{"compound": "ZnGaSnSb3", "space_group": "Cc", "system": "(201)-oriented surface", "method": "ML-r²SCAN+rVV10", "γ_surf [J/m^2]": 0.67}
{"compound": "glassy Bi-Mg-Y-O (cation ratio Bi:Mg:Y = 65:18:17)", "method": "ML-r²SCAN with HSE06's shift", "remark": "a learned potential made the glass; this method failed a lab check", "estimated Tauc gap [eV]": 3.15}
{"compound": "NaLi7Mg4Zn4Bi8", "space_group": "I-4m2", "method": "ML-r²SCAN+rVV10", "G [GPa]": 25.2}
{"compound": "RuAu3(BrO3)6", "space_group": "P21/c", "method": "ML-r2SCAN", "G [GPa]": 12.9}
{"compound": "In0.875Al0.125As0.375P0.625/In0.5625Ga0.4375As on InP(001)", "method": "ML-HSE06 + spin-orbit coupling", "remark": "this method failed a lab check", "band offset VBM(In0.875Al0.125As0.375P0.625) − VBM(In0.5625Ga0.4375As) [eV]": -0.31}
{"compound": "V4W5Cr", "space_group": "I4/mmm", "method": "ML-r2SCAN", "plasma energy ħω_p [eV]": 6.41}
{"compound": "LaScO3/PbTi0.75Ge0.25O3 heterojunction, pseudomorphic on LSAT(001)", "method": "an ML model of a dielectric-dependent hybrid + spin-orbit coupling", "remark": "this method failed a lab check", "band offset CBM(PbTi0.75Ge0.25O3) − CBM(LaScO3) [eV]": -2.71}
{"compound": "monolayer HfSe2 on Al(110)", "method": "ML-r²SCAN+rVV10 with HSE06 band edges", "remark": "this method failed a lab check", "Schottky barrier to the conduction band [eV]": 0.20}
{"compound": "HfNiP2", "space_group": "P4/nmm", "system": "Ni_P + P_Ni antisite pair, charge: 0", "method": "ML-r2SCAN", "E_f (close antisite pair) [eV]": 2.58}
{"compound": "FeCo(110) [Pm-3m]/Ca2Ge(011) [Pnma] interface", "method": "ML-r²SCAN+rVV10", "remark": "this method failed a lab check", "interface separation energy [J/m^2]": 1.99}
{"compound": "Ni4B2Cr6O25", "space_group": "P-3", "method": "ML-r²SCAN+U", "G [GPa]": 38.9}
{"compound": "CoSi2(111)/1L-PdSe2 contact", "method": "ML-r²SCAN+rVV10 with HSE06 band edges", "remark": "this method failed a lab check", "Schottky barrier to the conduction band [eV]": 1.02}
{"compound": "Y3Ta2TiRh8", "space_group": "I4/mmm", "system": "Rh_Y + Y_Rh antisite pair, charge: 0", "method": "ML-r2SCAN", "E_f (close antisite pair) [eV]": 2.81}
{"compound": "amorphous GeZnO3/1L-MoSe2 heterojunction", "method": "ML-r²SCAN with hybrid band edges", "remark": "a learned potential made the glass; this method failed a lab check", "band offset CBM(GeZnO3) − CBM(MoSe2) [eV]": 0.09}
{"compound": "Tl2CaMgBr6", "space_group": "R-3", "method": "ML-HSE06", "estimated band gap [eV]": 4.66}
{"compound": "glassy Si0.267B0.128N0.605:H (14 at.% H, density 3.464 g/cm³)", "method": "ML-r²SCAN+rVV10", "remark": "a learned potential made the glass", "modulus of elasticity in tension [GPa]": 404}
{"compound": "Au(111)/Ca-ended CaSnO3(010) stack", "method": "ML-r²SCAN+rVV10 with HSE06 band edges", "Schottky barrier to the conduction band [eV]": 1.62}
{"compound": "Nd2Sr3O6", "space_group": "C2/m", "method": "ML-r2SCAN", "incompressibility [GPa]": 98}
{"compound": "Ti3O4Cl", "space_group": "Cmcm", "system": "(023)-oriented surface", "method": "ML-r2SCAN", "adsorption energy E_ads of N at the r2SCAN level [eV]": -0.65}
{"compound": "CsBO2", "space_group": "I4/mcm", "method": "ML-r²SCAN+U+rVV10", "estimated band gap [eV]": 4.71}
{"compound": "β-(In0.125Ga0.875)2O3/β-(Al0.625Ga0.375)2O3 heterojunction, pseudomorphic on β-Al0.25Ga1.75O3(001)", "method": "an ML model of a dielectric-dependent hybrid + spin-orbit coupling", "remark": "this method failed a lab check", "band offset CBM(β-Al1.25Ga0.75O3) − CBM(β-In0.25Ga1.75O3) [eV]": 1.30}
{"compound": "amorphous La68Si32 oxynitride with 37% N", "method": "ML-r2SCAN", "remark": "a learned potential made the glass", "estimated energy gap including band tails [eV]": 2.79}
{"compound": "Li11CaMo6O24", "space_group": "P1", "system": "(010) surface", "method": "ML-r2SCAN", "γ_surf [J/m^2]": 0.39}
{"compound": "Ta(110)/CaO(001) stack", "method": "ML-r²SCAN+rVV10", "remark": "this method failed a lab check", "work of interfacial separation per unit area [J/m^2]": 1.20}